Estimated by a model fitted to DFT

Crystal  Space group  Case  Functional  Remark  Thermodynamic charge transition level (+2/+1) from the valence band [eV]
monoclinic HfO2  P21/c  interstitial N immediately neighbouring one F atom in an interstitial position  surrogate HSE06  shallow levels aren't counted  1.44